Estimates, from a fitted model

For each compound: ML-estimated bulk modulus [gigapascals]; ML-estimated temperature of fusion [K]; ML-estimated highest phonon frequency [cm-1]; ML-estimated Debye temperature [kelvin]; ML-estimated enthalpy of formation [eV/atom]
C12PtRh4Y8 150 1900 1100 411 -0.53
Sm3C2N4 110 1700 1800 328 -1.24
CdNiH4 56 610 1700 347 0.03
In1.89Fe0.11O3 180 1900 650 420 -1.87
Sr9Al8N14 110 1900 780 459 -1.28
Ga6P 59 540 330 288 -0.13
KRb2Sb2RhF16 20 710 680 222 -2.54
Be3V2O8 90 1400 1100 632 -2.66